Approximate values: calculated results with some random noise added.

According to approximate DFT (r2SCAN), the segregation energy (from the interior of In0.5Ga0.5As) for Se in place of As or P at the interface of In0.5Ga0.5As on InP(001) (0.72×10¹⁴ per cm²) equals 0.00 eV.
In the approximate DFT (r2SCAN) description of Si on a lattice site next to Ga on a lattice site in diamond-cubic Ge (Fd-3m), the lowest energy found relative to the nearest pair (charge -1, 4.01 Å apart) is about -0.2 eV.
With approximate DFT (r2SCAN), the segregation energy at the deepest site for germanium in gold at 650 K is -0.4 eV.
The approximate r2SCAN+rVV10 functional places the work of separation for niobium(110) on Si-terminated cobalt monosilicide (111) (FeSi structure) (remark: this method failed its lab check) at 4.99 J/m².
The approximate DFT (r2SCAN) result for the segregation energy (from the interior of In0.5Ga0.5P) of Te incorporated on As or P sites at the In0.5Ga0.5P/GaAs(001) heterojunction interface (1.56×10¹⁴ per cm²) is 0.0 eV.
The entry for strontium sulfide (100) [Fm-3m] covered by beryllium sulfide (100) [F-43m] records the approximate r2SCAN+rVV10 with HSE06 band edges valence offset (film less substrate) as about 0.74 eV.
Within the approximate r2SCAN+rVV10 with HSE06 band edges approximation, the electron barrier for Ni5Ge3(100) [C2] on an aluminum antimonide (110) [F-43m] substrate (remark: this method failed a lab check: a barrier's change between two metals on one substrate) takes the value 0.68 eV.
